Approximate values from a learned model for possibly hypothetical materials

ML-DFT (r2SCAN) run on SrAuGa(10-12) in P63/mmc finished: γ_surf = 0.70 J/m2
ML-DFT (r2SCAN) run on SiRh2Zn(01-11) in P-3m1 finished: γ_surf = 1.63 J/m2
ML-r²SCAN+rVV10 run on BaSr3Pd(110) in Cmc21 finished: γ_surf = 0.44 J/m2
ML-DFT (r2SCAN) run on ZrCu2Zn9(100) in I41/amd finished: γ_surf = 1.36 J/m2